Output of a DFT surrogate (not first-principles results)

When Al2 I2 K1 Na1 O9 (Pnma) is calculated with ML-DFT-r2SCAN, the electron band mass is 1.63 m0.

When Li12YbSc3As8 (P-1) is calculated with ML-DFT-r2SCAN, the electron band mass is 5.1 m0.

When Ba1 O4 Sn3 (P-62c) is calculated with ML-HSE06 with spin-orbit coupling where it matters, over all directions, the electron band mass is 0.58 m0.

We ran ML-HSE06 with spin-orbit coupling where it matters, over all directions on NaScTlBiTe4 (P-42m) (carriers: electrons) and found that its electron band mass is 0.30 m0.